formula; space group; system; method; remark; result
VZnBiCaO6(102) surface; P21; from the bulk band edges; ML-DFT-HSE06; -; valence band maximum below the vacuum level 6.99 eV
a-Zr-B (49 at.% B, balance Zr, density 3.042 g/cm³); -; -; ML-r²SCAN+rVV10; a learned potential made the glass; per-atom formation energy -0.14 eV atom⁻¹
Be2LiBO4; I-4; -; ML-DFT-r2SCAN; -; predicted bandgap energy 7.64 eV
MoTe2 monolayer/Sn(101); -; -; ML-r²SCAN+rVV10; -; unrelaxed separation energy per unit area 0.40 J/m2
a-AlSiON (21.4 at.% Al, 18.3 at.% Si, 43.4 at.% O and 16.9 at.% N); -; -; an ML model of a learned potential; -; density (d) 2.78 g/cm3
ZrScPSe; R3m; -; ML-DFT-r2SCAN; -; predicted bandgap energy 0.00 eV
Cr2Ba3O8(01-18) surface; R-3m; -; ML-DFT-r2SCAN; -; surface formation energy 0.58 J/m2
Ga0.4375Al0.5625As/Al0.25In0.75P heterojunction, (001) orientation, at the in-plane lattice constant of Si; -; -; ML-HSE06 with spin–orbit coupling; this method failed a lab check; valence band offset (Al0.5625Ga0.4375As relative to In0.75Al0.25P) 0.22 eV